Surrogate-model predictions

estimated r²SCAN+rVV10 gives the orthorhombic YSi(111)/hexagonal Pd2Ge(10-10) interface a work of separation per unit area of 2.8 J m-2.
estimated r²SCAN+rVV10 predicts that the 413 MAX phase AlTi4N3(0001)/wurtzite-stannite Cu2CdSiS4(110) interface (remark: this method failed a lab check: work of separation) has a work of separation per unit area of 2.78 J m-2.
estimated r²SCAN+rVV10 predicts that Fe(110) on GaPO4(01−12) (berlinite structure) (remark: this method failed a lab check: a work of adhesion's change between two substrates) has an interface separation energy of 1.73 J m-2.
estimated r²SCAN+rVV10 gives the trigonal ZrTe2(0001)/tetragonal Ta5Ge3(110) interface a work of separation per unit area of 1.47 J m-2.
estimated r²SCAN+rVV10 gives Fm-3m CoSi2(110) on Fd-3m Gd2Ti2O7(110) (remark: this method failed a lab check: work of separation) a work of separation per unit area of 1.08 J m-2.
estimated r²SCAN+rVV10 gives Pm-3m Ti3AlN(110) on Pnma P2O5(100) (remark: this method failed a lab check: work of separation) a work of separation per unit area of 3.44 J m-2.
estimated r²SCAN+rVV10 gives the rhombohedral CuAlO2(01-12)/rhombohedral RbTbS2(0001) interface a work of separation per unit area of 0.25 J m-2.
estimated r²SCAN+rVV10 gives the tetragonal ZrH2(101)/orthorhombic Sr2Sn(001) interface (remark: this method failed a lab check: work of separation) a work of separation per unit area of 1.04 J m-2.
estimated r²SCAN+rVV10 gives the cubic HfN(100)/t-ZrO2(100) interface (remark: this method failed a lab check: work of separation) a work of separation per unit area of 1.84 J m-2.
estimated r²SCAN+rVV10 gives the interface between Sb(0001) and TiB(210) (remark: this method has passed no lab check, and failed one on pairs that react) an interface separation energy of 1.89 J m-2.
estimated r²SCAN+rVV10 predicts that P63/mcm Zr5Al3C(10-10) on Cmcm TiSi2(001) has a work of separation per unit area of 3 J m-2.
estimated r²SCAN+rVV10 gives the cubic LaRu2(111)/cubic CoSi2(111) interface a work of separation per unit area of 3.09 J m-2.
estimated r²SCAN+rVV10 gives the cubic HfN(100)/tetragonal ZnF2(100) interface (remark: this method failed a lab check: work of separation) a work of separation per unit area of 2.47 J m-2.
estimated r²SCAN+rVV10 predicts that the trigonal Ti2O(0001)/bct In(101) interface has a work of separation per unit area of 2.71 J m-2.
estimated r²SCAN+rVV10 predicts that the D8m W5Si3(100)/β-TeO3(10-11) interface (remark: this method failed a lab check: work of separation) has a work of separation per unit area of 4.85 J m-2.
estimated r²SCAN+rVV10 predicts that the tetragonal Ta2Ni(110)/hexagonal MgTe(10-10) interface (remark: this method failed a lab check: work of separation) has a work of separation per unit area of 2.29 J m-2.
estimated r²SCAN+rVV10 gives the B2 ThTe(110)/rhombohedral InSe(0001) interface (remark: this method failed a lab check: work of separation) a work of separation per unit area of 0.68 J m-2.
estimated r²SCAN+rVV10 predicts that the face-centered cubic Au(100)/tetragonal W2B(101) interface has a work of separation per unit area of 3.57 J m-2.
estimated r²SCAN+rVV10 gives the hexagonal Sr(10-11)/tetragonal ThOTe(001) interface (remark: this method failed a lab check: work of separation) a work of separation per unit area of 0.99 J m-2.
estimated r²SCAN+rVV10 gives the orthorhombic YCuS2(001)/rhombohedral RbHoS2(11-20) interface a work of separation per unit area of 0.53 J m-2.
estimated r²SCAN+rVV10 predicts that the tetragonal Co2B(110)/body-centered cubic Na(110) interface has a work of separation per unit area of 1.8 J m-2.
estimated r²SCAN+rVV10 predicts that C2/m Ca3V2O8(11-2) on I-42d CuGaSe2(103) has a work of separation per unit area of 0.85 J m-2.
estimated r²SCAN+rVV10 gives the interface between Ir(001) and Ni2B(112) (remark: this method has passed no lab check, and failed one on pairs that react) an interface separation energy of 4.91 J m-2.
estimated r²SCAN+rVV10 predicts that the hexagonal YSi2(11-20)/chalcopyrite CuAlTe2(110) interface (remark: this method failed a lab check: work of separation) has a work of separation per unit area of 0.65 J m-2.